Estimates, from a fitted model

For each compound: ML-estimated ionization energy [eV]; ML-estimated temperature of fusion [kelvins]; ML-estimated thermal conductivity [W/(m K)]; ML-estimated hardness [gigapascals]; ML-estimated formation enthalpy [eV/at.]
KSnInI<sub>6</sub>: 6.1 600 0.37 0.60 -0.78
Li2.3As0.43Se0.57: 4.4 1400 3.0 2.7 -1.13
CH₆NTiCl₃: 7.0 450 1.6 1.3 -0.76
CsTbHgSe<sub>3</sub>: 5.7 1300 0.58 1.2 -1.40
As<sub>2</sub>Br<sub>21</sub>Se<sub>2</sub>C<sub>12</sub>: 6.5 400 1.1 1.2 0.08
Cr<sub>2</sub>Al<sub>3</sub>As<sub>3</sub>Sb<sub>2</sub>: 5.0 1300 3.6 4.2 -0.37
OH6NHgCl3: 7.6 450 0.63 0.56 -0.72
AlS (aluminum monosulfide): 6.6 1400 12 2.5 -1.22
CH<sub>5</sub>N<sub>2</sub>GeBr<sub>3</sub>: 6.5 450 1.2 1.1 -0.42
C<sub>11</sub>H<sub>4</sub>S<sub>2</sub>F<sub>4</sub>: 6.5 470 2.7 1.9 -0.27
Ge<sub>9</sub>BAs<sub>13</sub>: 5.3 920 3.6 5.1 -0.05
Ba3Al2Zn3P6: 4.0 1600 1.6 4.6 -0.91
SnCl<sub>3</sub>ONF<sub>6</sub>: 9.1 280 0.9 0.69 -1.20
Ga<sub>4</sub>SiNi<sub>2</sub>I<sub>4</sub>Cl<sub>16</sub>: 7.5 520 0.76 1.5 -1.13
Mg<sub>0.9</sub>Be<sub>0.1</sub>S: 6.7 1700 3.7 2.6 -1.67
Cs3N: 2.5 570 0.77 0.68 -0.11
As<sub>4</sub>Sn<sub>3</sub>: 5.1 740 13 1.7 -0.10
Re<sub>3</sub>Hg<sub>4</sub>Te<sub>2</sub>O<sub>16</sub>: 7.6 840 1.1 3.1 -1.22
NiIn<sub>0.952</sub>O<sub>0.952</sub>N<sub>0.952</sub>Br<sub>0.048</sub>: 5.2 1600 9 7.3 -0.71
P-3m1 Rb3Sb2O9: 5.7 1000 1.6 1.4 -1.28
Tl<sub>2</sub>S<sub>3</sub> (thallium(III) sulfide): 5.2 660 0.74 0.63 -0.24
Pnma Pb<sub>0.85</sub>Re<sub>0.15</sub>Cl<sub>2</sub>: 6.1 770 0.53 0.50 -1.13
IN: 6.4 350 2.6 0.8 0.57
CH<sub>5</sub>Ge<sub>2</sub>TiBr<sub>3</sub>: 6.2 490 1.3 1.3 -0.50